Predictions of a model fitted to DFT for materials that may not exist (not calculations):

With ML-DFT (r2SCAN), we obtain for amorphous Si89Al11 oxynitride with 29% N (remark: a learned potential made the glass) a predicted gap with tail states of 3.9 eV.
Calculations on the (0001) surface of YGaS2 (space group R-3m) with ML-DFT (r2SCAN) yield an ionization energy of 5.1 eV.
With ML-r²SCAN+rVV10, we obtain for Sn6BiSb3Se12 (space group P-6) a formation energy of -0.4 eV per atom.
With ML-r²SCAN with HSE06's shift, we obtain for melt-quenched amorphous Ag-Ti-P (26 at.% Ti and 20 at.% P, balance Ag) (remark: a learned potential made the glass; this method failed a lab check) a predicted Tauc gap of 2.2 eV.
Calculations on the interface of InAlP (In fraction 0.0625) with AlAs, pseudomorphic on GaAs(001) with ML-HSE06 + SOC (remark: this method failed a lab check) yield an electron barrier from the first layer into the second of 0.4 eV.
With ML-hybrid DFT (HSE06), we obtain for the (100) surface of SrAgCN (space group I-42d) (from the bulk band edges) an ionization energy of 3.8 eV.
With ML-DFT (r2SCAN), we obtain for Ba3Zn2Ag4 (space group C2/m) a predicted band gap of 0.0 eV.
Calculations on barium gallate (space group Ama2) with ML-DFT (r2SCAN) yield a shear modulus of 34 GPa.
With ML-r²SCAN+rVV10 with HSE06 band edges, we obtain for Ce(001) on C(110) (diamond structure) an electron barrier of 4.1 eV.
Calculations on neutral V_Sn in AgGaSnSiP4 (space group P-1) (μ_Sn at the Sn-rich limit) with ML-r²SCAN+rVV10 yield a formation energy of 2.5 eV.
With ML-DFT (r2SCAN), we obtain for the (0001) surface of copper(II) gallate (space group P6_3) a surface energy of 1.1 J/m².
With ML-DFT (r2SCAN), we obtain for Zr6Cu3Al2P7 (space group P-4m2) a shear modulus of 78 GPa.
Calculations on the (010) surface of KNaBeB2C4 (space group P-1) with ML-DFT (r2SCAN) yield an ionization energy of 1.3 eV.
Calculations on the (110) surface of Nb5Pd4Sc4 (space group I4/m) with ML-DFT (r2SCAN) yield a surface energy of 1.8 J/m².
Calculations on Mg5CdS6 (space group Cccm) with ML-r²SCAN+rVV10 yield a hole mass of 0.9 m_e.
With ML-r²SCAN+rVV10 with HSE06 band edges, we obtain for C_i in lead carbonate (space group P3_221) (remark: further charges may be stable) a transition level above valence band (0/-1) of 3.2 eV.